# Estimates from a network trained on simulations for known or invented materials (not simulated directly)

1. BaScAgTe3 in Pm, Ag on Ba's site: ML-HSE06 (remark: further charges may be stable) trap level E$_t$ − E$_v$ (0/-) 0.00 eV
2. indium phosphide in F$\bar{4}$3m, C$_{P}$: ML-r2SCAN+rVV10 with HSE06 band edges (remark: further charges may be stable) trap level E$_t$ − E$_v$ (0/-) 0.05 eV
3. Sr$_4$Ta$_2$O$_9$ in P6$_3$/m, Ti$_{Ta}$: ML-r2SCAN with HSE06 band edges (remark: further charges may be stable) trap level E$_t$ − E$_v$ (0/-) 1.54 eV
4. AgBiSCl2 in Cmcm, Sn on Bi's site: ML-HSE06 (remark: further charges may be stable) trap level E$_t$ − E$_v$ (0/-) 0.19 eV
5. ScSbSe$_3$ in R3m, Zn$_{Sc}$: ML-HSE06 (remark: further charges may be stable) trap level E$_t$ − E$_v$ (0/-) 0.00 eV
6. BaBeV$_2$O$_7$ in P$\bar{1}$, N$_{O}$: ML-r2SCAN with HSE06 band edges (remark: further charges may be stable) trap level E$_t$ − E$_v$ (0/-) 2.24 eV
7. K2SbF5 in Cmcm, Nd on K's site: ML-r2SCAN with HSE06 band edges (remark: further charges may be stable; 4f levels left out) trap level E$_t$ − E$_v$ (0/-) 5.02 eV
8. Li<sub>2</sub>RbP in Pmmn, #59, H<sub>i</sub> center: ML-r2SCAN with HSE06 band edges (remark: further charges may be stable) trap level E$_t$ − E$_v$ (0/-) 1.05 eV
9. cupric oxide in P4$_2$/mmc, V$_{Cu}$: ML-HSE06 (remark: further charges may be stable) trap level E$_t$ − E$_v$ (0/-) 0.42 eV
10. SrSiN$_2$ in I$\bar{4}$2d, V$_{Si}$: ML-r2SCAN with HSE06 band edges (remark: further charges may be stable) trap level E$_t$ − E$_v$ (0/-) 2.05 eV
11. Bi$_2$O$_2$(SO$_3$) in Aem2, V$_{Bi}$: ML-HSE06 (remark: further charges may be stable) trap level E$_t$ − E$_v$ (0/-) 0.90 eV
12. CaZrHfO$_5$ in P$\bar{1}$, Te$_{O}$: ML-DD-RSH-CAM (remark: further charges may be stable) trap level E$_t$ − E$_v$ (0/-) 5.65 eV
13. CaCO3 in P21, O on Ca's site: ML-DD-RSH-CAM (remark: further charges may be stable) trap level E$_t$ − E$_v$ (0/-) 3.70 eV
14. ZnSb2O6 in Pbcn, Sb vacancy: ML-r2SCAN with HSE06 band edges (remark: further charges may be stable) trap level E$_t$ − E$_v$ (0/-) 2.02 eV
15. magnesium silicon phosphide in I$\bar{4}$2d, O$_{P}$: ML-HSE06 (remark: further charges may be stable) trap level E$_t$ − E$_v$ (0/-) 1.60 eV
16. YCuSe$_2$ in C2/m, Ni$_{Cu}$: ML-HSE06 (remark: further charges may be stable) trap level E$_t$ − E$_v$ (0/-) 1.42 eV
17. NaInRe$_3$O$_8$ in P3m1, N$_{O}$: ML-HSE06 (remark: further charges may be stable) trap level E$_t$ − E$_v$ (0/-) 0.59 eV
18. La2Pd2Se5 in P42/m, interstitial Se: ML-HSE06 (remark: further charges may be stable) trap level E$_t$ − E$_v$ (0/-) 1.24 eV
19. BaCuSi2P3 in P21/m, B on Si's site: ML-r2SCAN+rVV10 with HSE06 band edges (remark: further charges may be stable) trap level E$_t$ − E$_v$ (0/-) 0.14 eV
20. MgCd$_4$Te$_5$ in I$\bar{4}$m2, Cu$_{Mg}$: ML-HSE06 (remark: further charges may be stable) trap level E$_t$ − E$_v$ (0/-) 0.44 eV
21. Pb$_2$ThHfS$_6$ in P2$_1$/c, H$_{i}$: ML-DD-RSH-CAM (remark: further charges may be stable) trap level E$_t$ − E$_v$ (0/-) 1.82 eV
22. Sr$_4$PdIr$_2$O$_9$ in P1, N$_{O}$: ML-r2SCAN with HSE06 band edges (remark: further charges may be stable) trap level E$_t$ − E$_v$ (0/-) 1.20 eV
23. barium zirconium sulfide in Pnma, Ba$_{Zr}$: ML-r2SCAN with HSE06 band edges (remark: further charges may be stable) trap level E$_t$ − E$_v$ (0/-) 0.40 eV
24. 2H delafossite silver aluminate, N$_{O}$: ML-r2SCAN with HSE06 band edges (remark: further charges may be stable) trap level E$_t$ − E$_v$ (0/-) 1.13 eV
25. lanthanum diarsenide in P2$_1$/c, C$_{As}$: ML-r2SCAN+rVV10 with HSE06 band edges (remark: further charges may be stable) trap level E$_t$ − E$_v$ (0/-) 0.16 eV
26. KLiSi$_2$O$_5$ in P2$_1$, V$_{K}$: ML-r2SCAN with HSE06 band edges (remark: further charges may be stable) trap level E$_t$ − E$_v$ (0/-) 1.74 eV
27. Cu2HgSiTe3Se in Cm, Al on Si's site: ML-HSE06 (remark: further charges may be stable) trap level E$_t$ − E$_v$ (0/-) 0.02 eV
28. Be$_2$Ge$_2$As$_3$P in C2, Cu$_{Be}$: ML-DD-RSH-CAM (remark: further charges may be stable) trap level E$_t$ − E$_v$ (0/-) 0.21 eV
29. Lu$_4$Sn$_3$O$_{12}$ in P$\bar{1}$, Sn$_{i}$: ML-DD-RSH-CAM (remark: further charges may be stable) trap level E$_t$ − E$_v$ (0/-) 5.49 eV
30. Ba$_2$In$_5$P$_5$ in Pnma, Ge$_{P}$: ML-HSE06 (remark: further charges may be stable) trap level E$_t$ − E$_v$ (0/-) 0.03 eV
31. aluminum nitride in F$\bar{4}$3m, Si$_{N}$: ML-HSE06 (remark: further charges may be stable) trap level E$_t$ − E$_v$ (0/-) 3.15 eV
32. Cu$_2$InAlSe$_4$ in I$\bar{4}$, N$_{Se}$: ML-DD-RSH-CAM (remark: further charges may be stable) trap level E$_t$ − E$_v$ (0/-) 1.01 eV